Predictions of a model fitted to DFT for possibly hypothetical materials (not first-principles results).

MgGeRuO5 in C2/c
functional: ML-r2SCAN meta-GGA
F_vib(298 K): 53 meV per atom

CaNi2Al3 in P6/mmm
functional: ML-r2SCAN meta-GGA
volume-normalised absorption cross-section of a small spherical particle in water over 400–700 nm: 21.3 μm²/μm³

Ni2In10Zn3Al5Se20 in Amm2
functional: ML-r2SCAN meta-GGA
atomic volume: 26.2 Å^3/atom

stoiberite (V2Cu5O10)
functional: ML-r2SCAN shifted to the HSE06 gap
lowest photon energy with direct absorption coefficient α_dir ≥ 1 μm⁻¹: 3.15 eV

PdRhZrMg in F-43m
functional: ML-r2SCAN meta-GGA
light transmittance τv of a 10 nm layer: 37.7 %

MoK3O3F3 in P1
functional: ML-r2SCAN meta-GGA
effective g33 along the optimum direction: 158 mV m/N

Zr3Sb4In2 in C2/m
functional: ML-r2SCAN meta-GGA
optical reflectivity R at 450 nm: 52.2 %

Cu6Fe2CrAl9 in R3m
functional: ML-r2SCAN meta-GGA
Im ε_inter at ħω = 5 eV: 9.1

Y2Cd4AuCu3 in P-4m2
functional: ML-r2SCAN meta-GGA
volume-normalised absorption cross-section of a small spherical particle in water over 400–700 nm: 28.0 μm²/μm³

BiGd3Ge4O14 in R-3m
functional: ML-r2SCAN+U
Js: 0.044 T

SrWO3F2 in Pm
functional: ML-r2SCAN meta-GGA
atomic volume: 14.3 Å^3/atom

Ru8In4TaSc3La14 in C2/m
functional: ML-r2SCAN meta-GGA
largest principal value of ωp: 2.08 eV

Ga2Ru4CaSi in R-3m
functional: ML-r2SCAN meta-GGA
Im ε_inter at ħω = 5 eV: 6.89

Hg2CdTe3 in Cmc2_1
functional: ML-r2SCANh, of the electrons alone, at long wavelengths
refractive index: 3.09

TaZn2AlSb2 in I-42d
functional: ML-r2SCAN+rVV10
E_coh: 3.52 eV atom⁻¹

Al6CrSi2 in P-62m
functional: ML-r2SCAN meta-GGA
product of electrical resistivity ρ and carrier mean free path λ: 17.3 ×10⁻¹⁶ Ω m²